We used a machine-learned model to estimate what the named method would give for every value below; these are not calculations or measurements. Some random noise has been added.

When Cl on O's site next to interstitial Fe in rutile TiO2 (P42/mnm) is treated with ML-predicted DFT-HSE06, the binding energy Eb (neutral pair from neutral constituents, positive = bound) is -0.6 eV.
The ML-predicted DFT-HSE06 prediction for the interstitial binding energy (relative to the existing neutral cluster and a distant neutral interstitial, positive if bound) of Si (silicon) containing one Pt atom in an interstitial position attached to a complex of one vacancy and four Sb on adjoining lattice sites is 1.9 eV.
For the Pd(111)/HfO2(210) (polar orthorhombic hafnia structure) interface with a sheet density of 1.4e15 Ti atoms per cm² (remark: this method failed a lab check: a work of adhesion's change between two substrates), ML-predicted r2SCAN+rVV10 gives the relaxed interfacial work of separation as 3.1 J/m².
Entry for the Al(001)/MgO(001) (rock salt type) boundary decorated with P at a dose of 5.1e14 cm^-2 (remark: this method failed a lab check: a work of adhesion's change between two substrates): ML-predicted r2SCAN+rVV10 relaxed interfacial work of separation = 0.52 J/m².
The predicted work of separation (relaxed separated slabs minus the joined interface, per unit area, with the impurity on its preferred side) for a layer of Sr(111) on a substrate of Ta2C(01-11) (anti-CdI2 type) with 9.3 atoms/nm² of P sandwiched between them (remark: this method has passed no lab check, and failed one on pairs that react), using ML-predicted r2SCAN+rVV10, is 2.1 J/m².
The predicted incremental interstitial binding energy for an extra Co atom between lattice sites trapped by the N3V cluster in diamond-cubic germanium (remark: all defects neutral), using ML-predicted DFT-HSE06, is 1.4 eV.
Our ML-predicted DFT-r2SCAN estimate of the relaxed interfacial work of separation for the Ag(111)/HfO2(111) (baddeleyite structure) boundary decorated with 8.2 H atoms per square nanometre (remark: not checked against measurements) is 0.20 J/m².
The pairing energy (neutral pair from neutral constituents, isolated defects minus complex) that ML-predicted DFT-HSE06 assigns to the rhenium–hydrogen complex (Re_B–H_i) in h-BN is 2.1 eV.
With exchange and correlation described by ML-predicted DFT-HSE06, the complex binding energy for neutral pair from neutral constituents (> 0 is attractive) for the tantalum–nickel complex ($\mathrm{Ta_{Be}}$–$\mathrm{Ni_{i}}$) in wurtzite beryllium oxide is about 1.3 eV.
With ML-predicted DFT-HSE06, the binding energy of the complex (neutral defects, > 0 is attractive) for interstitial C next to interstitial H in 2H-MoS2 (P63/mmc) is about 1.1 eV.
If ML-predicted DFT-HSE06 is used for As on Ga's site next to interstitial Au in zinc-blende GaSb (F-43m), the resulting binding energy (positive if they attract) (between neutral defects) is about 0.9 eV.
At the ML-predicted DFT-r2SCAN level, the work of separation for the Fe(110)-on-SrF2(111) (fluorite type) interface carrying C at 3.5 atoms per nm² (remark: not checked against measurements) is 0.5 J/m².
Using ML-predicted DFT-r2SCAN, we find that the interfacial segregation energy for the PtZn/SiGe(110) heterointerface hosting W at an interstitial site (remark: an idealized interface) is about -1.8 eV.
Property: pairing energy (energy released on pairing) for neutral pair from neutral constituents; system: the Si_O-Pt_i associate in rutile tin dioxide (No. 136); ML-predicted DFT-HSE06 value: 4.17 eV.
According to ML-predicted DFT-HSE06, the binding energy (positive if they attract) (between neutral defects) for Ga-site Mn paired with the Li interstitial in monoclinic Ga<sub>2</sub>O<sub>3</sub> equals 0.62 eV.
For reference, the ML-predicted DFT-HSE06 association energy (isolated defects minus complex) for neutral pair from neutral constituents for a Ti(i)-Bi(O) pair in B4 OZn is 1.88 eV.
The ML-predicted DFT-r2SCAN prediction for the segregation energy (final minus initial energy as the dopant leaves the semiconductor interior for the best interface site) of S on a host lattice site at the buried interface of V-covered Ge(110) (remark: an idealized interface) is -3.43 eV.
